Within ML-PBEsol, CuMnP(20$\bar{2}$1) surface in P$\bar{6}$2m is found to have an electron work function of 4.48 eV.